# Predictions of a model fitted to DFT for materials that may not exist (not simulated directly)

AuTa2V in P4/mmm by ML-r2SCAN meta-GGA => elastic shear modulus 58 GPa
B2CLuNi2 in I4/mmm by ML-r2SCAN meta-GGA => elastic shear modulus 83 GPa
GaMg2Zn in P4/mmm by ML-r2SCAN meta-GGA => elastic shear modulus 24.0 GPa
Br4Cs2Mg in R-3m by ML-r2SCAN+rVV10 => elastic shear modulus 7.4 GPa
NiO4Sr3 in Pm-3m by ML-r2SCAN+U => elastic shear modulus 66 GPa
FeHf3Pt12Sc3 in Immm by ML-r2SCAN meta-GGA => elastic shear modulus 76 GPa
MoSi6Ti2 in C222 by ML-r2SCAN meta-GGA => elastic shear modulus 150 GPa
BeF6HoNa in P2_1/m by ML-r2SCAN meta-GGA => elastic shear modulus 35.0 GPa